ML estimates for real and hypothetical materials

Crystal & Symmetry & Theory & Remark & Result \\
\hline
C54-structured TiSi₂(111) covered by CuZn(110) & - & ML-r2SCAN+rVV10 & this method failed a lab check & work of interfacial separation per unit area 2.24 J m-2 \\
single-layer MoSSe (Se side down) contacted by As(0001) & - & ML-r2SCAN+rVV10 & - & Wad (unrelaxed) 0.26 J m-2 \\
LaYHfZrP₄ & R3 & ML-DFT (PBEsol) & - & estimated electronic band gap 0.00 eV \\
Cs₂GeF₄ & P2₁/m & ML-HSE06, on the structure from r2SCAN & - & ε∞ 2.27 \\